# Neural-network predictions for possibly hypothetical materials (not first-principles results)

crystal, symmetry, method, C11 [GPa]
Y2TiN2, "I4/mmm, no. 139", ML-r2SCAN, 249
CsAl7, "R-3m, no. 166", ML-r2SCAN, 90
Sr3Ta4P2N9, "P4_2mc, no. 105", ML-r2SCAN, 287
LaCuTa2O7Cl, "P4/mmm, no. 123", ML-r2SCAN, 307
Tb2ErTmPt2Cl2, "Cm, no. 8", ML-r2SCAN, 92
Nb2Co2Pt, "P4/mbm, no. 127", ML-r2SCAN, 375
ThPtS, Fm-3m, ML-r2SCAN, 200
Ca2CuHfO6, "Fm-3m, no. 225", ML-r2SCAN, 304
TiCrReAl, "F-43m, no. 216", ML-r2SCAN, 259
FePd5B, P-6m2, ML-r2SCAN, 268
Hf2Pd7Pt6, "P6_3/mcm, no. 193", ML-r2SCAN, 322
Ba12Al18As3Pt24Au4, "Pnma, no. 62", ML-r2SCAN, 129
Tl4Cd2HgTe7Rh, "I-42m, no. 121", ML-r2SCAN+rVV10, 51
Rb4Na2HfSc2F16, "Fm-3m, no. 225", ML-r2SCAN, 75
Sc2NiAl3, "P6_3/mmc, no. 194", ML-r2SCAN, 206
Ra2RhIO6, "I4/mmm, no. 139", ML-r2SCAN+U, 197
Pt4YSi, "P4/mmm, no. 123", ML-r2SCAN, 284
Sc3Pd2Al4, "C2/m, no. 12", ML-r2SCAN, 176
BaAg5, "P6/mmm, no. 191", ML-r2SCAN, 82
Ca2Co2As2N, "C2/m, no. 12", ML-r2SCAN, 137
La6PdGa2, "P-62m, no. 189", ML-r2SCAN, 61
Y2Sc4In2PdRh3, "P3m1, no. 156", ML-r2SCAN, 149
Li2Ti3Re5Si3, "Pmm2, no. 25", ML-r2SCAN, 401
K2CaYb2CdSi2Se10, "P2_1, no. 4", ML-r2SCAN, 55
ordered W0.5Mo0.5TeSe, "R3m, no. 160", ML-r2SCAN+rVV10, 157
ZrHfMoN6, "P4_2nm, no. 102", ML-r2SCAN+U, 326
ordered HfTe0.5Se0.5P, "P3m1, no. 156", ML-r2SCAN, 164
Sc2PtCuGa4, Amm2, ML-r2SCAN, 189
Ca7LaCu2Pd4Au2, "R-3m, no. 166", ML-r2SCAN, 84
LaNbB3, "P2_1/m, no. 11", ML-r2SCAN, 332
TmAu3, "Pm-3m, no. 221", ML-r2SCAN, 149
LaAl2Mo5Pt5, "Cmmm, no. 65", ML-r2SCAN, 327